Surrogate-model predictions

At the ML-estimated r²SCAN+rVV10 level, Cmcm TaB(010) on C2/m In2Si2O7(110) (remark: this method failed a lab check: work of separation) shows an ideal work of separation (W_sep) of 3.42 J m⁻².

At the ML-estimated r²SCAN+rVV10 level, the Cmcm VB (010)/R-3m Bi (0001) interface shows an ideal work of separation (W_sep) of 2.09 J m⁻².

According to ML-estimated r²SCAN+rVV10, the Pm-3m RuAl (110)/Pnma Fe3C (110) interface has an ideal work of separation (W_sep) of 3.91 J m⁻².

According to ML-estimated r²SCAN+rVV10, the P-421c Pd4S (100)/F-43m BeSe (110) interface (remark: this method failed a lab check: work of separation) has an ideal work of separation (W_sep) of 1.43 J m⁻².

According to ML-estimated r²SCAN+rVV10, the P6/mmm LaGa2 (0001)/Fm-3m ThN (100) interface has an ideal work of separation (W_sep) of 2.04 J m⁻².

According to ML-estimated r²SCAN+rVV10, the P63/mmc Tl (0001)/4H SiC (0001)A interface (remark: this method failed a lab check: work of separation) has an ideal work of separation (W_sep) of 1.91 J m⁻².

At the ML-estimated r²SCAN+rVV10 level, the Pnma IrGe (011)/R-3m PdCoO2 (0001) interface shows an ideal work of separation (W_sep) of 3.95 J m⁻².

At the ML-estimated r²SCAN+rVV10 level, the I4/mmm TiGa3 (112)/I4/mmm MoSi2 (001) interface shows an ideal work of separation (W_sep) of 2.69 J m⁻².